Calculated results with some random noise added

One B atom in place of a host C atom next to F substituting for C in 4H-SiC was studied in approximate HSE06, where its CBM-referenced depth of ε(+2/0) equals 1.68 eV.

Within approximate HSE06, Li at a site normally held by Ga directly beside a single In atom replacing Ga in wurtzite GaN is found to have a transition level below conduction band (-1/-2) of 1.76 eV.

Within approximate HSE06, an O vacancy beside substitutional Ta on the Hf sublattice in Hf0.5Zr0.5O2 in hafnia's polar orthorhombic form, with Hf and Zr in alternate (001) planes is found to have a -1/-2 level below the conduction band minimum of 0.65 eV.

A N atom occupying an O site next to Ta at a Zr site in monoclinic ZrO2 was studied in approximate HSE06 (remark: N_O–Ta_Zr(+6) may not be converged), where its energy of the +6/+5 transition below the conduction band bottom equals 5.3 eV.

A complex of substitutional O on the C sublattice and O in place of one C atom in C (space group Fd-3m) was studied in approximate HSE06, where its charge transition level (-1/-2) below the conduction band minimum equals -0.11 eV.

Within approximate HSE06, the nearest-neighbour configuration of La on the Hf sublattice and Ti on the Hf sublattice in hafnon, HfSiO4 is found to have a +1/0 level below the conduction band minimum of 6.86 eV.